| Crystal | Space group | Theory | Predicted electronic band gap [eV] |
|---|---|---|---|
| ReScMgN4 | P4_122, tetragonal | ML-TASK | 2.24 |
| SrFe3Ge5 | P6/mmm | ML-r2SCAN meta-GGA | 0.00 |
| Y6Ge3P2Te | C2/m, monoclinic | ML-r2SCAN+rVV10 | 0.00 |
| Cs2Na6V3NiCl18 | Pnma | ML-r2SCAN+U+rVV10 | 0.34 |